{"formula": "Zn2VCa8", "sg": "C2/m, no. 12", "xc": "ML-r2SCAN", "Poisson's ratio": 0.30}
{"formula": "TlCl2", "sg": "Pnna, no. 52", "xc": "ML-r2SCAN+rVV10", "Poisson's ratio": 0.36}
{"formula": "In2Y5As", "sg": "I4/mcm, no. 140", "xc": "ML-r2SCAN", "Poisson's ratio": 0.28}
{"formula": "P4H21BrO6", "sg": "C2", "xc": "ML-r2SCAN+rVV10", "Poisson's ratio": 0.33}